Surrogate-model predictions

At the ML-estimated HSE06 level, substitutional carbon on the oxygen sublattice paired with tin replacing a hafnium atom in o-HfO2 in Pca21 shows a binding energy for C_O(-2) + Sn_Hf(-2) → C_O–Sn_Hf(-4) of -0.36 eV.